Estimated by a model fitted to DFT

With surrogate r2SCAN, we obtain for vanadium migration by the interstitial mechanism in Si (Fd-3m) (diamond-cubic, charge -1) a migration barrier of 1.44 eV.
With ML-predicted HSE06, we obtain for a vacancy of O next to interstitial F in monoclinic ZrO2 (P21/c) a binding energy E$_b$ for V$_{\mathrm{O}}^{0}$ + F$_{\mathrm{i}}^{-}$ -> (V$_{\mathrm{O}}$-F$_{\mathrm{i}}$)$^{-}$ (positive = bound) of 0.75 eV.